Task: estimate the ML-r2SCAN result for a (118)-oriented surface of Sr2Mo3As2O2 in I4/mmm.
Answer: surface energy 1.29 J/m^2

Task: estimate the ML-r2SCAN result for Ba2La2Mg7Sc7Ge2 in P6_3mc.
Answer: E_form -0.21 eV per atom

Task: estimate the ML-HSE06 result for CsRb2Sb2Cl9 in Pnma.
Answer: estimated E_gap 3.43 eV

Task: estimate the ML-HSE06 result for a-Y20.3Al14.1Si4.7O60.9 (remark: a learned potential made the glass).
Answer: estimated band gap including tail states 5.29 eV

Task: estimate the ML-r2SCAN+U result for Ho2Mn4ZnO14 in I-42m.
Answer: effective hole mass 7.6 m_0

Q: What does ML-r2SCAN give for Ca3Sn8P14 in P-4?
A: The CBM effective mass is 0.63 m_0.

Task: estimate the ML-r2SCAN+rVV10 result for Pb3SbF9 in P2_1/c.
Answer: effective hole mass 3.7 m_0

Q: What does ML-r2SCAN give for a (001)-oriented surface of Ba5In3O in P4/nmm?
A: The surface energy is 0.40 J/m^2.

Task: estimate the ML-r2SCAN+rVV10 with HSE06 band edges result for nickel disilicide (111)/single-layer antimonene (remark: this method failed a lab check).
Answer: electron injection barrier 0.89 eV

Task: estimate the ML-HSE06 result for interstitial H in HgZn2S3 in Fdd2 (remark: further charges may be stable).
Answer: (0/+1) CTL above the VBM 2.04 eV

Q: What does ML-r2SCAN+rVV10 give for MgGaAlTeSe3 in P1 (remark: without LO-TO splitting)?
A: The top zone-centre optical mode is 360 1/cm.

Q: What does ML-r2SCAN give for a (111)-oriented surface of Ca6Sb2ON in Fm-3m?
A: The WF is 3.30 eV.

Task: estimate the ML-r2SCAN+rVV10 result for a-Si33.06B0.33O66.61 (remark: a learned potential made the glass).
Answer: formation energy relative to the pure elements -2.96 eV per atom

Task: estimate the ML-r2SCAN with hybrid band edges result for an amorphous Nb0.7Hf0.3O2.35 gate dielectric on gallium nitride (remark: a learned potential made the glass; this method failed a lab check).
Answer: conduction band offset (CBO, Nb0.7Hf0.3O2.35 relative to GaN) 0.93 eV

Task: estimate the ML-r2SCAN result for Cu3IrO4 in P4_22_12.
Answer: effective hole mass 4.6 m_0

Task: estimate the ML-r2SCAN+rVV10 with HSE06 band edges result for Mg(0001) on PbWO4(001) (scheelite structure).
Answer: electron injection barrier 0.72 eV